compound & functional & remark & work of separation per unit area [J/m^2] \\
\hline
SrSiO3(11-1) (C2/c) on a Mo3Al2C(110) (P4132) substrate & ML-r²SCAN+rVV10 & this method failed a lab check & 1.29 \\
Pm(0001) (P63/mmc) on a ScPd3(100) (Pm-3m) substrate & ML-r²SCAN+rVV10 & this method failed a lab check & 3.70 \\
MgAg(110) (Pm-3m) on an Ag2BaS2(10-11) (P-3m1) substrate & ML-r²SCAN+rVV10 & this method failed a lab check & 0.90 \\
SiC2N4(110) (Pn-3m) on a BaSnF6(11-20) (R-3) substrate & ML-r²SCAN+rVV10 & this method failed a lab check & 0.41 \\